Values estimated by a neural network for materials that may not exist (not calculations).

| crystal | space group | theory | E_surf [J/m²] |
|---|---|---|---|
| (12-32)-oriented AgTa11B24 surface | R-3m | ML-r2SCAN meta-GGA | 2.4 |